rhombohedral Pt4Sc2WZr(11-20) slab (space group No. 166) | ML-r²SCAN | electron work function 3.93 eV